Estimates from a network trained on simulations for possibly hypothetical materials (not simulated directly).

[ML-r2SCAN+rVV10] Sr₇PbS₈ (3 3 1) (Fm3̄m, cubic), from the bulk band edges: valence band maximum below the vacuum level = 4.74 eV
[ML-hybrid DFT (HSE06)] Lu₂B₄O₉ (0 1 0) (P1̄, triclinic), from the bulk band edges: valence band maximum below the vacuum level = 8.13 eV
[ML-DFT (r2SCAN)] RbPaWO6 (Imma), (031) surface, from the bulk band edges: valence band maximum below the vacuum level = 6.46 eV
[ML-r2SCAN+rVV10] CaSbAsO6 (P312), (0001) surface, from the bulk band edges: valence band maximum below the vacuum level = 5.47 eV
[ML-r2SCAN+U] CoV2O6 (P-1), (103) surface, from the bulk band edges: valence band maximum below the vacuum level = 7.63 eV
[ML-r2SCAN+rVV10] CsTmMgTe₃ (0 1 1) (Cmcm, orthorhombic), from the bulk band edges (remark: 4f levels left out): valence band maximum below the vacuum level = 4.85 eV
[ML-hybrid DFT (HSE06)] Ra₂Ca₂Bi₂O (0 0 1) (I4/mmm, tetragonal), from the bulk band edges: valence band maximum below the vacuum level = 2.77 eV
[ML-hybrid DFT (HSE06)] Sc₂InN₃ (0 0 1) (C2/m, monoclinic), from the bulk band edges: valence band maximum below the vacuum level = 4.40 eV
[ML-DFT (r2SCAN)] RbCuUSe3 (Cmcm), (100) surface, from the bulk band edges: valence band maximum below the vacuum level = 4.11 eV
[ML-DFT (r2SCAN)] LiTlS (C2/m), (100) surface, from the bulk band edges: valence band maximum below the vacuum level = 4.31 eV
[ML-hybrid DFT (HSE06)] BaSnS2 (P21/c), (001) surface, from the bulk band edges: valence band maximum below the vacuum level = 4.37 eV
[ML-r2SCAN+rVV10] zinc germanium phosphide (1 0 1) (I4̄2d, tetragonal), from the bulk band edges: valence band maximum below the vacuum level = 4.87 eV